Rough figures, taken from calculations and perturbed at random.

Modelling the GaAs/Ge(110) heterojunction with C replacing an interfacial Ge atom (1.46×10¹⁴ atoms/cm²) with approximate r²SCAN, one finds that the site energy w.r.t. the main interface site (substitutional, 1st Ge atomic layer) is about -0.05 eV.
For a system consisting of the P63/m PrBr3(10-10)/P-4m2 InGaAs2(100) [zincblende (110)] heterojunction (remark: 4f levels left out), the approximate r²SCAN+rVV10 with HSE06 band edges CBM of PrBr3 relative to InGaAs2 is 1.30 eV.
As for substitutional C on Ge or Si sites at the Si0.5Ge0.5/Si(111) interface (0.65×10¹⁴ atoms/cm²) (remark: the alloy is an ordered stand-in), the shift in band alignment of Si0.5Ge0.5 with respect to silicon with approximate r²SCAN comes out at 0.00 eV.
Evaluating the interfacial segregation energy relative to bulk GaN for substitutional O on the N site at the AlN/GaN(0001) interface (2.85×10¹⁴ atoms/cm²) with approximate HSE06 gives 0.14 eV.
The approximate HSE06 data give the 3D migration barrier for In migration by the interstitial mechanism in ZnS (F-43m, zinc-blende, charge +3) (remark: In r2SCAN a form with the displaced host atom further from the guest, or the host further rearranged, lies up to 0.3 eV below the lowest compact form) as about 1.6 eV.
Question: For Si on Ga's site next to Sn on In's site in CuAu-I ordered InGaAs2 (P-4m2, an ordered alloy), what is the E_b for neutral pair from neutral constituents (positive if bound) in approximate HSE06? Answer: about -0.62 eV.
For a pair made of interstitial H and Te at the As position in GaAs, the E_b for neutral pair from neutral constituents (positive if bound) at the approximate HSE06 level of theory is about 1.8 eV.
